compound, space group, method, remark, result
Tl3Pt electrode on ZrO2, -, ML-r2SCAN, a learned potential made the glass, unrelaxed work of separation 0.30 J/m²
RbNdS2(0001) grown on ScNiBi(110), -, ML-r2SCAN+rVV10, this method failed a lab check, work of separation 0.23 J/m²
Ga3RbTe4, "P2/m, monoclinic", ML-r2SCAN, -, electronic permittivity by r2SCAN 6.99
Sr3CuNi7Ge6, Cmmm, ML-r2SCAN, -, estimated band gap 0.00 eV
Sn18GaTi3Ta18Ba2, "P6/mmm, hexagonal", ML-r2SCAN, -, bulk modulus 117 GPa
CaKN(011) surface, "P-1, triclinic", ML-r2SCAN, -, ionization potential 1.69 eV
La2AuSb4, P-4m2, ML-r2SCAN+rVV10, -, bulk modulus 69 GPa
Ga2Si2CO9, C2/m, ML-r2SCAN, -, mean electron effective mass 0.55 electron masses